{"compound": "tetragonal LaOBr(001)/hexagonal Li₃As(10-11)", "method": "ML-r²SCAN+rVV10 with HSE06 band edges", "valence band offset ΔEv (positive if lower in Li₃As) [eV]": -4.1}
{"compound": "triclinic NaLiAs₂S₄", "space_group": "P1", "method": "ML-r²SCAN+rVV10", "predicted band gap [eV]": 1.5}